Surrogate-model predictions

With estimated r2SCAN, we obtain for Be on the Hf site paired with a Hf vacancy, q = -6 in HfO2 (monoclinic) a hopping barrier for long-range diffusion of 1.82 eV.
With ML-estimated HSE06, we obtain for an In atom occupying a Zn site paired with a missing Zn atom in InGaZnO4 (P2/m) (an ordered alloy) (remark: shallow levels aren't counted) a +2/-1 charge-state transition energy above the VBM of 0.89 eV.
Calculations on interstitial Li with an interstitial Fe atom as its nearest neighbour in C (Fd-3m) with ML-HSE06 yield a pair binding energy at total charge -1 of 2.69 eV.
With ML-estimated HSE06, we obtain for Fe on the Al sublattice in the first coordination shell of one B atom in place of a host Al atom in corundum (Al2O3) a charge-neutral pair binding energy of 0.32 eV.
Calculations on the nearest-neighbour configuration of one S atom in place of a host O atom and interstitial F in c-In2O3 with estimated HSE06 (remark: shallow levels aren't counted) yield a thermodynamic charge transition level (+1/-1) from the valence band of 2.07 eV.
Calculations on an extra H atom between lattice sites and the K interstitial side by side in diamond-cubic Ge (Fd-3m) with ML-HSE06 yield a binding energy evaluated at the valence band's top of -0.01 eV.
Calculations on Cu in interstitial configuration with charge -1 in SiC (4H) with ML-predicted r2SCAN yield an activation energy for migration of 0.93 eV.
With surrogate HSE06, we obtain for C on O's site next to F on O's site in hafnon, HfSiO4 a pair binding energy at total charge +7 of -2.26 eV.
Calculations on Ag on the Cu site next to interstitial N in Cu2O (Pn-3m) with ML-HSE06 yield a binding energy (positive if they attract) (Ag_Cu(0) + N_i(-1) → Ag_Cu–N_i(-1)) of 0.23 eV.
Calculations on Ru atom at an interstitial site, q = +4 in AlAs (F-43m) (zinc-blende) with estimated r2SCAN yield a migration barrier of 1.93 eV.
Calculations on Ag on Zr's site next to interstitial Fe in zircon, ZrSiO4 with ML-HSE06 yield a binding energy (positive if they attract) (Ag_Zr(-2) + Fe_i(+2) → Ag_Zr–Fe_i(0)) of 3.18 eV.
Calculations on a complex of Ni substituting for Ga and a vacancy on the As site in zinc-blende GaAs (F-43m) with ML-HSE06 yield a binding energy (positive if they attract) (between neutral defects) of 1.64 eV.
With ML-estimated r2SCAN, we obtain for Zn on Zr moving with a neighbouring V_Zr [-6] in ZrO2 (tetragonal) a rate-limiting migration barrier of 2.56 eV.
Calculations on migration of interstitial He in InP (F-43m) (zinc-blende, charge +2) with ML-predicted r2SCAN yield a migration barrier of 1.05 eV.
Calculations on Na at a site normally held by Ge in the first coordination shell of the Na interstitial in rutile GeO2 (P42/mnm) with ML-predicted HSE06 yield a binding energy for Na_Ge(0) + Na_i(+1) → Na_Ge–Na_i(+1) of 0.71 eV.
With ML-estimated HSE06, we obtain for a complex of carbon substituting for titanium and an extra, interstitial cobalt atom in anatase TiO2 (I41/amd) a complex binding energy for total charge 0 of 0.89 eV.
Calculations on C_Se + V_Se complex carrying total charge -2 in ZnSe (zinc-blende) with surrogate HSE06 yield a hopping barrier for long-range diffusion of 2.47 eV.
Calculations on As on Mo's site next to P on S's site in 2H-MoS2 (P63/mmc) with estimated HSE06 yield a complex binding energy for total charge -2 of -0.26 eV.
Calculations on Sn on Si's site next to Sr on Si's site in diamond cubic Si with ML-HSE06 (remark: shallow levels aren't counted) yield a 0/-1 thermodynamic level (from VBM) of 1.02 eV.
Calculations on Cl_N + V_N complex carrying total charge +3 in Si2N2O (orthorhombic) with estimated HSE06 yield a migration barrier of 4.63 eV.
With surrogate r2SCAN, we obtain for interstitial Co diffusion in LiTaO3 (R3c) (rhombohedral, charge +1) a migration barrier of 1.42 eV.
With estimated HSE06, we obtain for interstitial K next to interstitial Ni in wurtzite AlN (P63mc) a binding energy (positive if they attract) (K_i(+1) + Ni_i(-1) → K_i–Ni_i(0)) of 1 eV.
With estimated r2SCAN, we obtain for migration of interstitial palladium in WSe2 (P63/mmc) (bulk 2H, charge 0) an activation energy for migration of 1.03 eV.
With estimated r2SCAN, we obtain for vacancy-mediated Cd diffusion in NiSi2 (Fm-3m) (fluorite-type, on Si's site, paired with a vacancy of Si) a hopping barrier for long-range diffusion of 1.87 eV.
With estimated r2SCAN, we obtain for the -1 state of interstitial Br in α-quartz SiO2 an energy barrier for diffusion (excluding formation) of 0.24 eV.
With ML-estimated HSE06, we obtain for the F_O-Mg_La pair in hexagonal La2O3 (remark: shallow levels aren't counted) a transition level above valence band (+1/0) of 0.64 eV.
With surrogate HSE06, we obtain for P on Sb's site next to Zr on Ga's site in zinc-blende GaSb (remark: shallow levels aren't counted) a transition level above valence band (+1/-1) of 0.7 eV.
Calculations on Ga atom at an interstitial site [+3] in Si3N4 (P63/m) (β-phase) with ML-estimated HSE06 yield a long-range migration barrier of 0.12 eV.
Calculations on the nearest-neighbour pair of I substituting for Te and Ag occupying one Cd site in zinc-blende CdTe with ML-estimated HSE06 yield an energy lowering upon pairing, Ag_Cd(-1) + I_Te(+1) → Ag_Cd–I_Te(0) of 0.5 eV.
Calculations on diffusing N interstitials carrying total charge -1 in Y2O3 (bixbyite) with ML-predicted r2SCAN yield a migration barrier of 1.58 eV.
With ML-HSE06, we obtain for the N-on-O substitution next to substitutional Y on the Hf site in Hf0.5Zr0.5O2 in hafnia's polar orthorhombic form, with Hf and Zr in alternate (001) planes a binding energy for E_F pinned at the host's own trapped hole's level of 0.26 eV.
With ML-HSE06, we obtain for the Be_i-Cr_i pair in wurtzite GaN (remark: shallow levels aren't counted) a E_C − ε(+4/+3) of 2.28 eV.